ML-r2SCAN+rVV10 predicts that an AgMg(110) coating on pseudobrookite-structured Ta3N5(110) (remark: this method failed a lab check) has an ideal work of separation (W_sep) of 1.29 J/m^2.